Estimates from a network trained on simulations for possibly hypothetical materials (not simulated directly)

According to ML-r²SCAN+U, Sn2S3O in P-62c has an elastic constant C33 of 74 GPa.